Estimates, from a fitted model

# ML-estimated total thermal conductivity [W/(m K)]; ML-estimated volume per atom [Å³]; ML-estimated hardness [GPa]
CoMo3As2O13 | 1.9 13.7 4.2
ClF5 | 1.1 15.0 0.70
BaCe2CuTe5 | 0.68 32 1.9
Sr2NiO2Ag2Se0.8S1.2 (space group I4/mmm) | 1.3 17.4 2.9
Te5Ge (space group Cmcm) | 11 32 1.1
BeSnAs2 | 11 22 6.0
CaMgTeO4 | 1.9 14.6 5.2
AlHf9N13 | 5.0 11.7 23